Q: What does ML-r2SCAN+U give for Ni5ZnPt2O8 (Cmmm)?
A: The formation energy is -1.0 eV atom⁻¹.

Task: estimate the ML-r2SCAN result for ZnGa₅P₆ (Cm).
Answer: bulk modulus K 85 GPa

Q: What does ML-r2SCAN give for Cs₂GeP₄O₁₃(1-11) (P-1) (from the bulk band edges)?
A: The E_vac − E_VBM is 7.9 eV.

Task: estimate the ML-r2SCAN result for YAgIn₂(114) (I4/mmm).
Answer: work function φ 3.9 eV

Task: estimate the ML-r2SCAN+rVV10 with HSE06 band edges result for the YGa₂(0001) (P6/mmm)/ScTaO₄(010) (P2/c) contact (remark: this method failed a lab check).
Answer: n-type Schottky barrier 0.8 eV

Task: estimate the ML-r2SCAN with HSE06's shift result for a-AsTeS (atomic ratio As:Te:S = 1:6:93) (remark: a learned potential made the glass; this method failed a lab check).
Answer: estimated Tauc gap 2.1 eV

Q: What does ML-r2SCAN give for Ca₅Mg₂Bi₆(100) (Pbam)?
A: The work function φ is 3.4 eV.

Q: What does ML-DD-RSH-CAM give for the oxygen self-interstitial in Na₂Pb₂MgO₆ (C2/m) (remark: further charges may be stable)?
A: The donor level (0/+) above E_v is 2.4 eV.

Q: What does ML-r2SCAN+rVV10 give for Tm₂Mn₃Ga₃Ag₅Te₁₃ (I4₁/a) (temperature: 300)?
A: The isotopically pure average lattice thermal conductivity at 300 K (r2SCAN, BTE) is 0.5 W m-1 K-1.

Task: estimate the ML-r2SCAN result for a-Ge–Al–O (27 at.% Ge, 7.6 at.% Al and 65.4 at.% O) (remark: a learned potential made the glass).
Answer: static dielectric constant 6.4

Q: What does ML-r2SCAN give for BaCo₂Pt₃ (Cmcm)?
A: The formation energy is -0.4 eV atom⁻¹.

Task: estimate the ML-r2SCAN result for MnCoGa2 (Pnma).
Answer: plasma frequency ω_p 2.7 eV

Task: estimate the ML-r2SCAN result for SrCuGa (Pnma).
Answer: plasma frequency ω_p 3.2 eV

Q: What does ML-r2SCAN+rVV10 give for LuNbO₄(110) (C2/c) covered by Bi₂Al₄O₉(010) (Pbam) (remark: this method failed a lab check)?
A: The W_sep is 0.9 J/m².

Task: estimate the ML-r2SCAN result for HgBe₃Se₄ (I-42m).
Answer: isotopically pure average lattice thermal conductivity at 300 K (r2SCAN, BTE) 6 W m-1 K-1

Task: estimate the ML-r2SCAN result for Cu₃Ni₂Te₅O₂₀(001) (P-1).
Answer: E_vac − E_VBM 6.8 eV

Task: estimate the ML-r2SCAN result for Mg₈Al (P4₂/mnm).
Answer: plasma frequency ω_p 6.9 eV

Task: estimate the ML-RPBE result for the (110) surface of Zr3Ni3P4 (I-43d).
Answer: E_ads(C) from RPBE 2.2 eV

Task: estimate the ML-r2SCAN result for Ca₃IrO₅ (Pnnm) (remark: without LO-TO splitting).
Answer: top zone-centre optical mode 682 cm-1

Q: What does ML-r2SCAN give for Hf3Mg3Ga2Si2Ge (Fd-3m)?
A: The mean linear CTE at 300 K is 12 ppm/K.

Task: estimate the ML-r2SCAN result for C₃SnO₈ (P1).
Answer: ε_s 5.9

Task: estimate the ML-r2SCAN+rVV10 result for NiAl(110) on Hf-ended SrHfO3(101) (orthorhombic perovskite structure) (remark: this method failed a lab check).
Answer: W_sep 1.5 J/m²

Q: What does ML-HSE06 give for Rb₂KHoF₆ (P-42₁m)?
A: The high-frequency dielectric constant ε_∞ is 1.9.

Task: estimate the ML-r2SCAN+rVV10 result for W(110) on YAlO3(010) (orthorhombic perovskite structure) (remark: this method failed a lab check).
Answer: W_sep 2.6 J/m²

Task: estimate the ML-r2SCAN+D3 result for a-GeAsS (atomic ratio Ge:As:S = 18:7:75) (remark: a learned potential made the glass).
Answer: per-atom formation energy -0.1 eV atom⁻¹

Task: estimate the ML-r2SCAN result for the interface between TiAl₃ and InGaAs₂(110).
Answer: interfacial energy γ 1.0 J/m²

Q: What does ML-r2SCAN give for CaNb₆O₁₆ (Amm2)?
A: The ε_s is 90.

Task: estimate the ML-r2SCAN result for Nb₆BeSn(111) (Pm-3).
Answer: work function φ 3.8 eV

Q: What does ML-r2SCAN+U give for a neutral W vacancy in VWO4 (Cmmm) (W-rich)?
A: The E_f is 3.5 eV.

Q: What does ML-r2SCAN give for Mg5Zn(PO3)(OH)7F4 (P21)?
A: The bulk modulus K is 70 GPa.

Task: estimate the ML-r2SCAN result for a neutral silver vacancy in LaAgSc (P-62m) (Ag-rich regime).
Answer: E_f 1.2 eV

Task: estimate the ML-r2SCAN result for amorphous Te73Pb27 oxide (remark: a learned potential made the glass).
Answer: static dielectric constant 23